Wherever a method is named below, the value is a machine-learned estimate of what it would give, not a calculation or measurement. Some random noise has been added.

For diamond cubic Si (Fd-3m) containing the Cl interstitial attached to a complex of one vacancy and four Mg on adjoining lattice sites, the capture energy (drop in energy on adding one neutral interstitial to the neutral cluster) at the ML-HSE06 hybrid DFT level of theory is 5.5 eV.
In the case of Re replacing Ge complexed with Ru replacing Si in zinc-blende Si0.5Ge0.5 (F-43m, cubic, ordered mixed crystal), the binding energy Eb (neutral defects, positive if bound) from ML-HSE06 hybrid DFT is 1.1 eV.
Based on ML-HSE06 hybrid DFT, the binding energy of the complex (neutral defects, energy cost of separating the pair) for a Fe interstitial defect neighboring a Ti interstitial defect (Fe(i)–Ti(i)) in diamond cubic elemental silicon is estimated at 1.42 eV.
ML-HSE06 hybrid DFT | Te on Ge's site next to interstitial Ni in diamond-cubic Ge (Fd-3m) | binding energy E_b for neutral defects (positive means attraction) | 0.47 eV
The ML-HSE06 hybrid DFT result for the overall binding energy of the S2Se2V cluster in elemental silicon (remark: all defects neutral) is 10.81 eV.
For a vacant site bordered by three N and one As in substitutional positions in Si-I (remark: all defects neutral), the total cluster binding energy at the ML-HSE06 hybrid DFT level of theory is 9.31 eV.
The binding energy Eb (neutral defects, positive = bound) for zinc in an interstitial position adjacent to silicon-site indium (Znᵢ–In_Si) in zinc-blende SiGe (chemically ordered alloy), according to ML-HSE06 hybrid DFT, is 1.43 eV.
In this work, the binding energy (positive if they attract) (between neutral defects) for an O_i-F_Ge pair in diamond-cubic Ge (#227) at the ML-HSE06 hybrid DFT level is 1.6 eV.
Here the E_bind (positive = bound) for neutral defects for W on Ge's site next to interstitial Al in diamond-cubic Ge (Fd-3m) is given by ML-HSE06 hybrid DFT as 1.87 eV.
According to ML-HSE06 hybrid DFT, the pair binding energy (positive if bound) for neutral defects for the Ba_Ge-Br_Si complex in zinc-blende Si0.5Ge0.5 (ordered alloy structure) equals 3.3 eV.
ML-HSE06 hybrid DFT puts the complex binding energy for neutral pair from neutral constituents (> 0 is attractive) for the Na-Cu pair (Na_Ge–Cu_i) in α-germanium at about 2.1 eV.
Density functional theory with ML-HSE06 hybrid DFT puts the binding energy (positive if they attract) (between neutral defects) for the yttrium-tungsten pair (YGe–WSi) in zinc blende SiGe (alloy with ordered site occupancy) at 3.0 eV.
The ML-HSE06 hybrid DFT number for the complex binding energy (neutral pair from neutral constituents, positive if bound) of a vacancy of Ge next to interstitial Mn in diamond-cubic Ge (Fd-3m) is 3.1 eV.
With exchange and correlation described by ML-HSE06 hybrid DFT, the binding energy for neutral pair from neutral constituents (> 0 is attractive) for a Co–Br defect pair (Co_Ge–Br_Ge) in diamond-cubic Ge is 1.9 eV.
Q: What is the ML-HSE06 hybrid DFT interstitial-to-cluster binding energy for one Pt atom in an interstitial position added to a monovacancy with four B substituted in its first shell in diamond cubic silicon (remark: all defects neutral)? A: 3.75 eV.
The binding energy of the added interstitial for a cluster of three B substituted next to a vacancy in diamond-cubic Ge (Fd-3m) after capturing a single Ru interstitial (remark: all defects neutral), according to ML-HSE06 hybrid DFT, is 4.4 eV.
For substitutional vanadium neighboring the Ru interstitial in Ge, we find the ML-HSE06 hybrid DFT E_bind (neutral defects, energy released on pairing) to be 2.0 eV.
